La3Mn3BeAl6In3 in P-1 | ML-r2SCAN meta-GGA | plasma frequency 2.0 eV
V3Sn/CdTe(110) contact | ML-r2SCAN meta-GGA | interface energy 1.0 J/m²
half-Heusler PdTiGe, H interstitial | an ML model of the study of a defect (r²SCAN, against HSE06's band edges) (remark: further charges may be stable) | defect's formation energy in mid-gap, under the growth that favours it 1.6 eV
Rb3NpP2O8 in C2/m | ML-r2SCAN meta-GGA | electron effective mass 11 electron masses
junction between β-Al0.5In0.25Ga1.25O3 and β-AlxIn1−xGaO3 (x = 0.5), (−201) orientation, at the in-plane lattice constant of β-AlIn0.25Ga0.75O3 | an ML model of a dielectric-dependent hybrid+SOC (remark: this method failed a lab check) | hole barrier from the first layer into the second -0.3 eV
Mg(0001) on RuB2(210) (ruthenium diboride structure) | ML-r²SCAN+rVV10 (remark: this method failed a lab check) | work of separation 2.5 J/m²
Ag2ZnSiTe3Se in Cm, (110) surface | ML-r²SCAN+rVV10 | surface energy 0.4 J/m²
PdTe/Ge(111) contact | ML-r2SCAN meta-GGA | interface energy 0.3 J/m²
SiO2/HfO2 (amorphous, oxide dipole layer with C/Y = 50/50, C + Y dose: 3.6×10¹⁴ atoms/cm²) | ML-r2SCAN meta-GGA (remark: a learned potential made the glass; this method failed a lab check; the HfO2 is largely crystalline) | threshold shift -0.42 V
Sc12Cu2AgIr4 in R-3m | ML-r2SCAN meta-GGA | bulk modulus 96 GPa
HfSb8Ir8Se7 in P321, temperature: 300 | ML-r2SCAN meta-GGA | mean lattice thermal conductivity with one isotope of each element at 300 K by the Boltzmann equation in r2SCAN 5 W/(m K)
amorphous Al81Fe19 oxide | ML-r²SCAN+rVV10 (remark: a learned potential made the glass) | formation energy -3.0 eV/atom